GaN/a-TaO1.82N0.45 interface | ML-r2SCAN with hybrid band edges (remark: a learned potential made the glass; this method failed a lab check) | electron tunneling barrier: 0.81 eV